# Predictions of a model fitted to DFT for known or invented materials (not calculations)

We ran ML-r2SCAN+U on Cu2AlHoP4O16 (R3, no. 146) (remark: 4f levels left out) and found that its predicted energy band gap is 0.7 eV.

When the (201) surface plane of Ir3Mg4C5 (C2/m, no. 12) is calculated with ML-r2SCAN, the work function φ is 3.9 eV.

We ran ML-r2SCAN on the (110) surface plane of FeCo2Si (P4/mmm, no. 123) and found that its work function φ is 4.9 eV.

When a-Se0.43Ge0.24Ga0.21As0.12 is calculated with ML-r2SCAN+rVV10 (remark: a learned potential made the glass), the formation energy is -0.3 eV/atom.

We ran ML-r2SCAN on Be4CsAs2Sb (P4/mmm, no. 123) and found that its CBM effective mass is 0.4 mₑ.

We ran an ML model of the study of adsorption in HSE06 (starting from r2SCAN's structures) on the (100) surface of Nb32N31 (Pm-3m) and found that its E_ads(H) from HSE06 is -0.5 eV.

When CuZn(110)/MgWO4(010) is calculated with ML-r2SCAN+rVV10 (remark: this method failed a lab check), the work of separation (WoS) is 0.5 J m⁻².

When Sm2MnInO6 (P21/c) (at 300 K) is calculated with ML-r2SCAN+U, the phonon thermal conductivity of the isotopically pure crystal is 4 W m-1 K-1.